Neural-network predictions:

ML-r²SCAN+U run on LuCrO4 (space group I4_122) finished: hole effective mass = 5.4 m0